ML-r2SCAN+rVV10 with HSE06 band edges gives the cubic AgBr (100)/trigonal SnS$_{2}$ (0001) heterointerface a valence offset (film less substrate) of 1.56 eV.
ML-r2SCAN+rVV10 with HSE06 band edges predicts that the orthorhombic SrCaSi (100)/tetragonal CuInS$_{2}$ (110) heterointerface has a valence offset (film less substrate) of 0.57 eV.
ML-r2SCAN+rVV10 with HSE06 band edges gives the hexagonal InN (11$\bar{2}$0)/cubic Cu$_{3}$NbSe$_{4}$ (100) heterointerface a valence offset (film less substrate) of 0.30 eV.
ML-r2SCAN+rVV10 with HSE06 band edges gives the cubic CdSe (111)A/rhombohedral Ca$_{2}$Pt$_{3}$O$_{8}$ (0001) heterointerface a valence offset (film less substrate) of 0.55 eV.